Neural-network predictions for known or invented materials (not first-principles results).

ML-r2SCAN+rVV10 with HSE06 band edges predicts that the cubic RbCl(100)/hexagonal GaS(0001) interface has a valence offset (film less substrate) of -1.03 eV. ML-r2SCAN predicts that hexagonal YIn$_4$N$_5$ (yttrium indium nitride) (space group P6$_3$mc) has an electron effective mass of 0.116 m_e. ML-r2SCAN+rVV10 with HSE06 band edges gives the cubic MgO(100)/tetragonal CuGaSe$_2$(101) interface a valence offset (film less substrate) of -1.60 eV. ML-r2SCAN gives monoclinic LiMn$_{24}$Co$_2$Ge$_{10}$B$_2$ (space group Cm) a shear modulus of 61 GPa. ML-HSE06 + SOC predicts that the In$_{0.125}$Ga$_{0.875}$As$_{0.8125}$P$_{0.1875}$/SiGe (40.625% Ge) heterojunction, (001) orientation, at the in-plane lattice constant of GaAs (remark: this method failed a lab check) has an electron barrier from the first layer into the second of -0.26 eV. ML-r2SCAN gives rhombohedral Sr-Ca-Mg-Ag compound SrCaMg$_2$Ag$_4$ (space group R$\bar{3}$m) a plasma frequency of 5.62 eV. ML-r2SCAN predicts that Sc8AuGe5 (space group C2/m) has a predicted band gap of 0.00 eV. ML-r2SCAN+rVV10 gives orthorhombic ZnSb(100) on a tetragonal CuBS$_2$(103) substrate, coincidence cell 2 (remark: this method failed a lab check) a work of separation of 0.67 J/m².